formula, space group, method, result
Mo(110)/PdSe2 monolayer contact, -, ML-r2SCAN+rVV10, unrelaxed work of separation W_sep 4.6 J m-2
(111)-oriented cubic Sr6Sn2NF surface, Fm-3m, ML-r2SCAN+rVV10, electron work function 3.0 eV